# Neural-network predictions for possibly hypothetical materials (not calculations)

We ran ML-r²SCAN on silver copper antimonide (Ag5CuSb) (P4/mmm, no. 123) and found that its 450 nm reflectance is 56.7 %.